# Predictions of a model fitted to DFT (not calculations)

Crystal; Symmetry; System; Method; Result
ZrTi7V4Ga4O32; Pc, monoclinic; -; ML-r2SCAN+rVV10; hole effective mass 5.8 m0
La2AsN; P2/c, monoclinic; -; ML-r2SCAN+rVV10; hole effective mass 0.50 m0
Na3Sr(GeS3)(PS4); P21; -; ML-DFT (r2SCAN); hole effective mass 2.47 m0
BaMgPdF6; Aea2, orthorhombic; -; ML-DFT (r2SCAN); hole effective mass 19.4 m0
Na7MgSn7Cl7F16; P21/m; -; ML-DFT (r2SCAN); hole effective mass 2.52 m0
CH3ClN4O4; P21/c; -; ML-r2SCAN+rVV10; hole effective mass 13.8 m0
Mg4InAsTe4; Cmc2_1, orthorhombic; carriers: holes; ML-HSE06 with spin-orbit coupling where it matters, averaged at 300 K, over all directions; ⟨m_h*⟩ (HSE06) 0.93 m0
CaBi2NiO6; P21/c; -; ML-r2SCAN+U; hole effective mass 3.6 m0
C18H18Br2O10; P-1, triclinic; -; ML-r2SCAN+rVV10; hole effective mass 7.3 m0
Cs2KIn2P3O12; R-3, rhombohedral; -; ML-DFT (r2SCAN); hole effective mass 10.7 m0
LiScS2; P-3m1, trigonal; -; ML-r2SCAN+rVV10; hole effective mass 0.74 m0
Y4NiTi3O12; P-1; -; ML-r2SCAN+U; hole effective mass 9.4 m0
LaBiNiGeO6; R3, rhombohedral; -; ML-r2SCAN+U; hole effective mass 3.6 m0
Sr2NiRhO6; I4/m, tetragonal; -; ML-r2SCAN+U; hole effective mass 3.4 m0
VMoO5F; Amm2, orthorhombic; -; ML-r2SCAN+U; hole effective mass 2.17 m0
NaSb(PO4)2; R-3, rhombohedral; -; ML-r2SCAN+rVV10; hole effective mass 3.9 m0